## ZnGa₂SnP₄ (I4̄, tetragonal)
ML-DFT (r2SCAN) results
B_0: 80 GPa

## Hf₃Zr₃₆Si₁₈SnC₂₂ (P4mm, tetragonal)
ML-DFT (r2SCAN) results
elastic shear modulus: 113 GPa

## Ru₂InSb₅ (Pc, monoclinic)
ML-hybrid DFT (HSE06) results
estimated band-gap energy: 0.20 eV

## CaMg3Ag2Sn2 (P4/mmm)
ML-DFT (r2SCAN) results
intraband plasma frequency: 5.05 eV

## a-B₀.₇Si₀.₃O₁.₆₅ on SiGe
ML-r2SCAN with hybrid band edges results
remark: a learned potential made the glass; this method failed a lab check
electron tunneling barrier: 4.06 eV

## bilayer Li2WS4
ML-r2SCAN+rVV10 results
remark: this method failed a lab check
W_sep: 0.179 J m⁻²

## CuPtS2 (P2/m)
ML-DFT (r2SCAN) results
B_0: 110 GPa

## AgPtBO₄ (Imma, orthorhombic)
ML-DFT (r2SCAN) results
conduction-band effective mass: 0.97 m₀

## Pm-3m NdZn(100) on Pm-3m LaPd3(100)
ML-r2SCAN+rVV10 results
remark: this method failed a lab check
ideal work of separation: 3.64 J m⁻²

## MgHfPd₃O₉ (R3̄, rhombohedral), neutral O vacancy (VO), O-rich
ML-r2SCANh results
ΔE_f: 2.20 eV

## Ca₂HgBi₂ (Ibam, orthorhombic)
ML-hybrid DFT (HSE06) results
estimated band-gap energy: 0.00 eV

## RbAg3Sb2 (C2/m), (20-1) surface
ML-DFT (r2SCAN) results
surface energy γ: 0.37 J m⁻²

## a-Al₀.₅Zr₀.₅O₁.₂₇Ti₀.₃₂ on SiGe
ML-r2SCAN with hybrid band edges results
remark: a learned potential made the glass; this method failed a lab check
electron tunneling barrier: 1.37 eV

## NbNi₁₂Sn₃ (I4/mmm, tetragonal)
ML-DFT (r2SCAN) results
E_f: -0.17 eV atom⁻¹

## Na₂PtTeO₆ (P3̄1c, trigonal), (101̄2) facet, from the bulk band edges
ML-r2SCAN+U results
E_vac − E_VBM: 6.52 eV

## Al₄Cd₂PIrSe₉ (P1̄, triclinic), (11̄0) facet
ML-r2SCAN+rVV10 results
surface energy γ: 0.49 J m⁻²

## Fe₄C₃ (Pc, monoclinic), (010) facet
ML-DFT (r2SCAN) results
work function φ: 4.46 eV

## Bi₄(P₂Se₆)₃ (P1̄, triclinic), F at the Se position (FSe), in the growth environment that most promotes this defect
ML-r2SCAN+rVV10 with HSE06 band edges results
remark: further charges may be stable
midgap formation energy: 0.69 eV

## ordered MnAs₀.₅P₀.₅ (Pmma, orthorhombic), (001) facet
an ML model of the study of adsorption in HSE06+D4 (starting from r2SCAN's structures) results
ΔE_ads(OH) at the HSE06-D4 level: 0.03 eV

## FrCsBi₂₄ (C2/m, monoclinic)
ML-DFT (r2SCAN) results
resistivity ρ at 300 K: 168 μΩ cm

## two-layer SrB₂Bi₂H₁₀
ML-r2SCAN+rVV10 results
remark: this method failed a lab check
W_sep: 0.265 J m⁻²

## amorphous Al55Si35Y10 oxynitride with 20% N
an ML model of a learned potential results
ρ: 3.08 g cm⁻³

## Ba2Zr3O8 (P4332)
ML-r2SCAN0 results
static k value: 13.6

## Mg8NiAl15O32 (C2/m)
ML-PBE0 results
estimated band-gap energy: 3.54 eV